Machine-learning estimates, not calculations

| Formula | Method | Remark | Result |
|---|---|---|---|
| cubic RuAl(100)/tetragonal LuVO4(110) interface | ML-predicted r2SCAN+rVV10 | this method failed a lab check: work of separation | work of interfacial separation 1.7 J/m2 |
| fcc Cu(110)/orthorhombic MoO3(100) interface | ML-predicted r2SCAN+rVV10 | this method failed a lab check: work of separation | work of interfacial separation 1.27 J/m2 |
| Cu(111)/In2O3(11−20) (corundum structure) interface | ML-predicted r2SCAN+rVV10 | this method failed a lab check: a work of adhesion's change between two substrates | work of separation (WoS) 1.5 J/m2 |
| Pt3Sn(111)/MoN-terminated MoN(11−20) (δ-MoN structure) interface | ML-predicted r2SCAN+rVV10 | this method has passed no lab check, and failed one on pairs that react | work of separation (WoS) 2.9 J/m2 |
| F-43m ZnTe(110) on Fd-3m La2Hf2O7(110) | ML-predicted r2SCAN+rVV10 | - | work of interfacial separation 0.48 J/m2 |
| cubic BaNbO3(100)/cubic LuMg(100) interface | ML-predicted r2SCAN+rVV10 | - | work of interfacial separation 2.58 J/m2 |
| CsCl-type TiRe(110)/TaN(10-10) (P-6m2) interface | ML-predicted r2SCAN+rVV10 | - | work of interfacial separation 3.95 J/m2 |
| Fm-3m Co2MnAl(100) on Fm-3m Ir(111) | ML-predicted r2SCAN+rVV10 | - | work of interfacial separation 5.58 J/m2 |